Surrogate-model predictions for known or invented materials:

crystal  space group  case  method  result
BaB2Se4  R3c, #161  (11-20) facet  ML-DFT (r2SCAN)  surface energy 0.29 J/m²
Li15Ge8Ru15  I-4m2, #119  -  ML-DFT (r2SCAN)  predicted band gap 0.00 eV